Machine-learning estimates, not calculations

Compound & Symmetry & System & Theory & Result \\
\hline
CaF2 & Fm-3m & interstitial Cr atom with Cu at an interstitial site as its nearest neighbour & ML-estimated HSE06 & binding energy (positive if they attract) (Fermi level at the conduction band's bottom) 0.12 eV \\
bixbyite Sc2O3 & - & Ag on Sc's site next to a vacancy of Sc & estimated HSE06 & reaction energy gain for Ag_Sc(-1) + v_Sc(0) → Ag_Sc–v_Sc(-1) 1.13 eV \\
zinc-blende GaAs & F-43m & Ge_Ga-Mg_Ga pair & surrogate HSE06 & neutral-state association energy 1.64 eV \\
ZrSiO4 & I41/amd & C_Si substitutional defect immediately neighbouring substitutional Cu on the Zr site & ML-estimated HSE06 & binding energy for C_Si(+1) + Cu_Zr(-1) → C_Si–Cu_Zr(0) 1.19 eV \\
rutile TiO2 & - & Te on the O site paired with an Y atom occupying a Ti site & ML-HSE06 & pair binding energy at total charge +3 0.48 eV \\
4H-SiC & - & complex of F on the C sublattice and one In atom in place of a host Si atom at nearest-neighbour separation & ML-HSE06 & binding energy of the neutral pair 4.26 eV \\
bulk 2H-WSe2 & - & Zn_W-H_i pair & ML-predicted HSE06 & complex binding energy with E_F at the conduction band's bottom 1.19 eV \\
InGaZnO4 & P2/m & nearest-neighbour configuration of an extra Fe atom between lattice sites and As substituting for In, an ordered alloy & surrogate HSE06 & charge-neutral pair binding energy 0.73 eV \\